Calculated results with some random noise added

compound & space group & system & theory & remark & result \\
\hline
bixbyite O3Sc2 & - & vacancy-mediated F diffusion on the O sublattice, triply positive & approximate HSE06 & The guest and the vacancy have formal charges of one sign, so they may repel, and be kept together only by the definition & three-dimensional migration energy 1.7 eV \\
HfZrO4 & Pc & La on Zr's site next to Si on Hf's site, an ordered alloy & approximate HSE06 & - & transition level ε(1-/0) measured from the VBM 0.88 eV \\
monoclinic HfO2 & P21/c & S on O's site next to a vacancy of O & approximate HSE06 & a level of S_O–v_O may be missing & binding energy Eb for (S_O-V_O) (q = +2) from S_O (q = 0) + V_O (q = +2) (positive = bound) 1.37 eV \\
4H-CSi & - & complex formed by As replacing Si and antisite Si on the C sublattice & approximate HSE06 & As_Si–Si_C(+1) can rearrange into a lower defect; As_Si–Si_C can rearrange into a lower defect & transition level ε(1-/1+) measured from the VBM 3.18 eV \\
hexagonal BN & - & migration of the S interstitial, doubly negative & approximate r²SCAN & - & barrier to migration along the (0 0 1) plane 0.73 eV \\
sapphire (Al2O3) & - & complex formed by Hf replacing Al and Zn replacing Al & approximate HSE06 & - & transition level ε(1+/2+) measured from the VBM 0.19 eV \\
BeO & P63mc & Fe migration by the interstitial mechanism, wurtzite, charge 0, unpaired electrons: 2 & approximate r²SCAN & - & barrier to migration along the (0 0 1) plane 0.32 eV \\
β-Ga2O3 & C2/m & Fe on Ga's site next to Si on Ga's site & approximate HSE06 & - & binding energy Eb for (Fe_Ga-Si_Ga) (q = 0) from Fe_Ga (q = -1) + Si_Ga (q = +1) (positive = bound) 0.63 eV \\
monoclinic ZrO2 & P21/c & vacancy of O next to a vacancy of O & approximate HSE06 & - & binding energy Eb for (V_O-V_O) (q = +4) from V_O (q = +2) + V_O (q = +2) (positive = bound) -0.55 eV \\
diamond cubic Si & Fd-3m, cubic & complex formed by substitutional Pt and substitutional Se & approximate HSE06 & - & transition level ε(1+/2+) measured from the VBM 0.28 eV \\
α-GaN & - & complex formed by Li replacing Ga and Mg replacing Ga & approximate HSE06 & - & transition level ε(2-/1-) measured down from the CBM 2.71 eV \\
rhombohedral FOY & - & migration of the Mg interstitial, doubly positive & approximate r²SCAN & The lowest form's or the saddle's largest moves, in the smaller cell and then in HSE06, add up to over 0.8 Å, so HSE06's value is less sure & three-dimensional migration energy 3.31 eV \\
wurtzite AlN & P63mc, hexagonal & complex formed by Be replacing Al and Zr replacing Al & approximate HSE06 & - & binding energy Eb for (Be_Al-Zr_Al) (q = 0) from Be_Al (q = -1) + Zr_Al (q = +1) (positive = bound) 0.27 eV \\
C & Fd-3m & Al on C's site next to As on C's site & approximate HSE06 & - & binding energy Eb for Fermi level at the valence band maximum (positive = bound) 0.33 eV \\
2H-S2W & - & complex formed by N replacing S and the W vacancy & approximate HSE06 & - & binding energy Eb for neutral defects (positive = bound) -0.24 eV \\
2H-MoS2 & P63/mmc & Ta on Mo's site next to interstitial H & approximate HSE06 & - & binding energy Eb for (Ta_Mo-H_i) (q = -1) from Ta_Mo (q = -1) + H_i (q = 0) (positive = bound) 0.16 eV \\
α-quartz O2Si & - & complex formed by P replacing Si and the Si vacancy & approximate HSE06 & P_Si–v_Si(-1) has rearranged away from the named sites; the host may rearrange around P_Si–v_Si(-1) & transition level ε(1-/0) measured from the VBM 2.92 eV \\
zinc-blende SeZn & - & complex formed by Cl replacing Se and N replacing Se & approximate HSE06 & - & binding energy Eb for neutral defects (positive = bound) 2.83 eV \\
zircon-type O4SiZr & - & complex formed by F replacing O and the Zr vacancy & approximate HSE06 & v_Zr(-4) may not be converged & binding energy Eb for (F_O-V_Zr) (q = -3) from F_O (q = +1) + V_Zr (q = -4) (positive = bound) 2.12 eV \\
bixbyite In2O3 & - & vacancy-mediated Si diffusion on the In sublattice, doubly negative & approximate r²SCAN & - & three-dimensional migration energy 2.06 eV \\
GaInO4Zn & P2/m, monoclinic & complex formed by Al replacing Zn and N replacing O, atomically ordered alloy & approximate HSE06 & - & binding energy Eb for (Al_Zn-N_O) (q = 0) from Al_Zn (q = +1) + N_O (q = -1) (positive = bound) 0.78 eV \\
ZB AsGa & - & complex formed by Si replacing Ga and the As vacancy & approximate HSE06 & Si_Ga–v_As(-1) can rearrange into a lower defect; Si_Ga–v_As can rearrange into a lower defect & transition level ε(1-/0) measured from the VBM 0.65 eV \\
B1 MgO & - & complex formed by N replacing O and Ti replacing Mg & approximate HSE06 & - & binding energy Eb for neutral defects (positive = bound) 3.72 eV \\
cubic Y2O3 & Ia-3 & Al on Y's site next to a vacancy of O & approximate HSE06 & - & binding energy Eb for (Al_Y-V_O) (q = +1) from Al_Y (q = 0) + V_O (q = +1) (positive = bound) 0.56 eV \\